crystal, space group, system, functional, remark, result
C22H12N2O2S, P-1, -, ML-HSE, -, predicted E_gap 2.27 eV
LaIrP2, R-3m, -, ML-r²SCAN, -, predicted E_gap 0.00 eV
HfS2 monolayer on a Mg (10-10) electrode, -, -, ML-r²SCAN+rVV10, -, work of adhesion W_adh for rigid separation 0.83 J/m2
cubic K6NiBr8, Fm-3m, (110) face, ML-RPBE, -, RPBE-calculated hydrogen adsorption energy ΔE_H* 0.61 eV
hexagonal LiBa2Mn2N3, P63/mcm, -, ML-r²SCAN and HSE06, -, static k value 18.0
cubic Y2MgIn, Fm-3m, -, ML-r²SCAN, -, predicted E_gap 0.00 eV
tetragonal SmCrO4, I4122, (112) face, ML-r²SCAN+U, -, surface formation energy 0.73 J/m2
AlAsSb (12.5% Sb)/Al0.125Ga0.875As0.5625P0.4375 grown on GaAs(001), -, -, ML-HSE06+SOC, this method failed a lab check, ΔEc (Al0.125Ga0.875As0.5625P0.4375 relative to AlAs0.875Sb0.125) 0.23 eV
rhombohedral Zr3Nb6Al10Si2B18, R-3m, -, ML-r²SCAN, -, incompressibility 186 GPa
monoclinic NbV3O8, Cm, "Nb–V exchange defect, charge: 0", ML-r²SCAN+U, -, formation energy of a close antisite pair -0.29 eV
"non-crystalline NbSiON (24.9 at.% Nb, 9.7 at.% Si, 32.7 at.% O and 32.7 at.% N)", -, -, ML-r²SCAN, a learned potential made the glass, static dielectric constant ε0 22.6
monoclinic Ba8PtAg2, C2/m, -, ML-r²SCAN, -, free-carrier plasma frequency 1.59 eV
orthorhombic Zr2GeAs, Cmcm, -, ML-r²SCAN, -, incompressibility 122 GPa
TaAl3/CdTe (001) interface, -, -, ML-r²SCAN with HSE06 band edges, this method failed a lab check, ΦBn 0.23 eV
amorphous Te44Ti36Ta20 oxide, -, -, ML-r²SCAN+rVV10, a learned potential made the glass, material density 5.50 g/cm^3
interface between Al (111) and Co-terminated CoSi (111), -, -, ML-r²SCAN+rVV10, this method failed a lab check, interfacial work of separation 2.78 J/m2
Ba0.5Ca0.5Zr0.75Ge0.25O3/Ba0.5Pb0.5TiO3 grown on LaGa0.5Sc0.5O3(001), -, -, an ML model of a dielectric-dependent hybrid+SOC, this method failed a lab check, ΔEc (Ba0.5Pb0.5TiO3 relative to Ba0.5Ca0.5Zr0.75Ge0.25O3) -1.93 eV
BaTaO3, Pm-3m, (111) surface, ML-r²SCAN+rVV10, -, surface formation energy 1.66 J/m2
Al on diamond(001), -, -, ML-r²SCAN, -, interfacial energy 3.42 J/m2
a-SiO2/a-HfO2 interface with Be–Ge oxide interlayer (cation ratio 50:50), -, -, ML-r²SCAN, a learned potential made the glass; this method failed a lab check; the HfO2 is largely crystalline, Vt shift 0.089 V
monoclinic Li3TaO4 (001)/rhombohedral GaBO3 (10-11) junction, -, -, ML-r²SCAN+rVV10, this method failed a lab check, interfacial work of separation 1.25 J/m2
monoclinic C17H21BrO, C2, -, ML-r²SCANh, -, static k value 3.62
monoclinic BaZnP2Se6, P21, "neutral missing Se atom, Se-rich", ML-r²SCAN, -, formation enthalpy 0.91 eV
amorphous Nb0.6Sc0.4O2.1 on 4H-SiC, -, -, ML-r²SCAN with hybrid band edges, a learned potential made the glass; this method failed a lab check, ΔEc (Nb0.6Sc0.4O2.1 relative to 4H-SiC) -0.13 eV